Approximate values: calculated results with some random noise added.

This section concerns the Dy–GaAs (110) interface (remark: this method failed a lab check: a barrier's change between two contacts on one III–V crystal; this method failed a lab check: a barrier's change between two nitrides or other such compounds on Si or Ge; 4f levels left out), whose hole Schottky barrier in approximate r2SCAN with HSE06 band edges is 0.5 eV.
Our approximate r2SCAN+rVV10 with HSE06 band edges estimate of the hole Schottky barrier for Pm-3m RuAl(110) on F-43m CdS(110) (remark: this method failed a lab check: a barrier's change between two metals on one substrate) is about 2.43 eV.
This section concerns the Y₂C–ZnO (101̄0) interface (remark: this method failed its lab check), whose hole Schottky barrier in approximate r2SCAN with HSE06 band edges is about 2.6 eV.
The approximate r2SCAN+rVV10 with HSE06 band edges functional places the hole Schottky barrier for P63/mmc Hf(10-10) on P21/m Bi2In4S9(100) (remark: this method failed a lab check: a barrier's change between two metals on one substrate) at about 2.29 eV.
In this work, the hole Schottky barrier for crystalline Rh3Ti on amorphous Al2O3 with 4.5 O/nm² between them (remark: a learned potential made the glass; doubtful) at the approximate r2SCAN with HSE06 band edges level is 3.83 eV.
With exchange and correlation described by approximate r2SCAN with HSE06 band edges, the hole Schottky barrier for the NbCrN–InP (110) interface (remark: this method failed its lab check) is about 1.01 eV.
For the hole Schottky barrier of Pm-3m LaPd3(111) on P63/mmc BN(0001) (remark: this method failed a lab check: a barrier's change between two metals on one substrate), approximate r2SCAN+rVV10 with HSE06 band edges yields about 3.93 eV.
In approximate r2SCAN with HSE06 band edges, the hole Schottky barrier associated with the Hf₅Si₃–AlGaN₂ (0001̄) interface (remark: this method failed its lab check) is 3.11 eV.
Based on approximate r2SCAN+rVV10 with HSE06 band edges, the hole Schottky barrier for the rhombohedral Sb (0001)/cubic Si (111) interface (remark: this method failed a lab check: a barrier's change between two metals on one substrate) is estimated at 0.4 eV.
For Ba₃Co on top of HfO₂ (remark: a learned potential made the glass; doubtful), we find the approximate r2SCAN with HSE06 band edges hole Schottky barrier to be 4.54 eV.
Note on the cubic CoSi₂ (110)/monoclinic VS₄ (010) interface (remark: this method failed a lab check: a barrier's change between two metals on one substrate): hole Schottky barrier with approximate r2SCAN+rVV10 with HSE06 band edges is about 0.81 eV.
For the hole Schottky barrier of the cubic Ra (110)/cubic AlSb (110) interface (remark: this method failed a lab check: a barrier's change between two metals on one substrate), approximate r2SCAN+rVV10 with HSE06 band edges yields 0.2 eV.
The entry for the V₅Si₃–InGaP₂ (110) interface (remark: this method failed its lab check) records the approximate r2SCAN with HSE06 band edges hole Schottky barrier as about 1.26 eV.
For an AlYO₃/4H-SiC gate stack (remark: a learned potential made the glass), approximate r2SCAN with hybrid band edges gives the ΔE_v (barrier for holes) as about 2.5 eV.
This section concerns Ti2AlC on 6H-SiC(0001) (remark: this method failed its lab check), whose hole Schottky barrier in approximate r2SCAN with HSE06 band edges is 2.15 eV.
